{"compound": "Cd2CaAl2As4", "space_group": "C2/m", "system": "Al vacancy, in the growth that favours it most", "method": "ML-r2SCAN+rVV10 with HSE06 band edges", "remark": "further charges may be stable", "defect formation energy at mid-gap [eV]": 0.70}
{"compound": "La2Bi8Te3Se15O8", "space_group": "P-3m1", "system": "Se vacancy, in the growth that favours it most", "method": "ML-r2SCAN+rVV10 with HSE06 band edges", "remark": "further charges may be stable", "defect formation energy at mid-gap [eV]": 0.68}
{"compound": "Hf2(CN2)N2", "space_group": "P-3m1", "system": "interstitial H, in the growth that favours it most", "method": "ML-r2SCAN with HSE06 band edges", "remark": "further charges may be stable", "defect formation energy at mid-gap [eV]": 1.37}
{"compound": "Th3Si5Ge2S20", "space_group": "P3m1", "system": "Si-on-Th antisite defect, in the growth environment that most promotes this defect", "method": "ML-r2SCAN+rVV10 with HSE06 band edges", "remark": "further charges may be stable", "defect formation energy at mid-gap [eV]": 1.28}